Machine-learning estimates, not calculations

[ML-predicted HSE06] 4H-SiC, substitutional gallium on the silicon sublattice paired with nitrogen on the silicon site: binding energy of the neutral pair = 2.48 eV
[ML-HSE06] monoclinic HfO2, interstitial F next to interstitial Fe: complex binding energy with E_F at the host's own trapped hole's level = -0.31 eV
[estimated HSE06] α-quartz SiO2, 1NN complex of substitutional Hf on the Si site with a single Ca atom replacing Si: complex binding energy, Ca_Si(-2) + Hf_Si(0) → Ca_Si–Hf_Si(-2) = 0 eV
[ML-HSE06] α-Al2O3 (R-3c), C on O's site next to Sn on Al's site: binding energy associated with C_O(+4) + Sn_Al(+1) → C_O–Sn_Al(+5) = -1.22 eV
[estimated HSE06] HfZrO4 (Pc), Ta on Hf's site next to Zn on Hf's site, an ordered alloy: binding energy evaluated at the conduction band's bottom = -0.84 eV
[estimated HSE06] wurtzite AlN, Cl substituting for N with the Y-on-Al substitution as its nearest neighbour: fixed-charge binding energy (q = +1) = 0.41 eV
[surrogate HSE06] cubic Y2O3 (Ia-3), F_O-Se_O complex: fixed-charge binding energy (q = +1) = 0.25 eV
[ML-HSE06] β-Ga2O3, Ag on the Ga sublattice next to a single Al atom replacing Ga: neutral complex dissociation energy = 0.07 eV
[estimated HSE06] bulk 2H-WS2, Ge on W's site next to interstitial S: binding energy of the -2 complex = 0.3 eV
[surrogate HSE06] C (Fd-3m), Si on C's site next to Te on C's site: binding energy at E_F = mid-gap = -1.25 eV
[ML-estimated HSE06] wurtzite GaN, Na_Ga-Ti_Ga pair: reaction energy gain for Na_Ga(-1) + Ti_Ga(+1) → Na_Ga–Ti_Ga(0) = 0.86 eV
[estimated HSE06] rutile GeO2, one C atom in place of a host O atom paired with B substituting for Ge at nearest-neighbour distance: neutral binding energy = 2.48 eV